Machine-learning estimates, not calculations

Formula; Theory; Remark; Ideal work of separation [J/m^2]
ScS(100)/ZrNi3(10-11); ML-r2SCAN+rVV10; -; 2.53
Nb3Au(100)/Pd7Se4(010); ML-r2SCAN+rVV10; -; 3.97
P213 RhSi(111) on P63/mmc Ti3Al(0001); ML-r2SCAN+rVV10; -; 4.45
I4/mmm In(101) on C2/c GdNbO4(010); ML-r2SCAN+rVV10; this method failed a lab check: work of separation; 0.41